Estimates for ideal, clean interfaces

Compound  Theory  Remark  Ideal work of separation [J/m²]
tetragonal CuAu(001) grown on orthorhombic PdGe(101)  ML-predicted r2SCAN+rVV10  -  2.99
hexagonal Zn(0001) grown on D03 Fe3Al(100)  ML-predicted r2SCAN+rVV10  -  3.08
tetragonal BaO2(001) grown on tetragonal BaHI(001)  ML-predicted r2SCAN+rVV10  -  0.21
cubic DyH2(111) grown on rhombohedral BaSnF6(11-20)  ML-predicted r2SCAN+rVV10  this method failed a lab check: work of separation  1.86
Pmmn CuTe(001) on Fm-3m Th(100)  ML-predicted r2SCAN+rVV10  -  1.78
I41md TaAs(103) on Cmcm NaAlF4(010)  ML-predicted r2SCAN+rVV10  this method failed a lab check: work of separation  0.22
P-6m2 LiPd(0001) on I4/mmm TiGa3(001)  ML-predicted r2SCAN+rVV10  -  3.18
hcp Er(10-11) grown on cubic La(111)  ML-predicted r2SCAN+rVV10  -  1.9
ilmenite-type CaSnO3(01-12) grown on monoclinic Sr2B2O5(100)  ML-predicted r2SCAN+rVV10  -  0.93
hexagonal Ti(10-11) grown on cubic LuPd(100)  ML-predicted r2SCAN+rVV10  -  3.57
Pt(001)/Sr-terminated SrVO3(001) (cubic perovskite structure) interface  ML-predicted r2SCAN+rVV10  this method has passed no lab check, and failed one on pairs that react  1.64
rhombohedral PdCoO2(0001) grown on tetragonal Pd4Se(100)  ML-predicted r2SCAN+rVV10  -  3.74
cubic KMgF3(100) grown on tetragonal MgAs4(100)  ML-predicted r2SCAN+rVV10  -  0.33
D03 LaMg3(100) grown on rhombohedral BaSnF6(10-10)  ML-predicted r2SCAN+rVV10  this method failed a lab check: work of separation  2.16
rhombohedral LiRhO2(10-14) grown on tetragonal Cu2CdSiTe4(001)  ML-predicted r2SCAN+rVV10  -  0.91
Ru(0001)/SiO2(100) (rutile structure) interface  ML-predicted r2SCAN+rVV10  this method failed a lab check: a work of adhesion's change between two substrates  0.48